Predictions of a model fitted to DFT for known or invented materials

crystal, symmetry, functional, remark, estimated least direct gap [eV]
rhombohedral PZT (PZT 75/25), R3c, ML-r2SCAN, -, 3.3
ruthenium sesquisilicide, Pbcn, ML-r2SCANh, -, 1.4
Ca₂Ho₆Te₂Rh₂O₁₉, P-1, ML-r2SCAN, 4f levels left out, 1.7
magnesium cadmium oxide Mg₃CdO₄, Pmmm, ML-HSE06, -, 4.1
sodium scandium protactinium selenide Na₃Sc₃PaSe₈, R-3m, ML-HSE06, -, 1.7
VSiBiO₅, P-42m, ML-r2SCAN+U, -, 1.5
RaUAsPO₈, C2, ML-r2SCAN+U, -, 2.2
C₆H₁₃N₃O₉Te₂, P-1, ML-HSE06, -, 4.8
iron zinc fluoride Fe₂ZnF₈, C2/m, ML-HSE06, -, 4.9
LiSrIBr2, P21/m, ML-r2SCAN+rVV10, -, 4.8
Ra₃SrPo₄, Cmmm, ML-HSE06, -, 2.2
SrCaCoLuS₅, P2₁2₁2₁, ML-r2SCAN, -, 0.6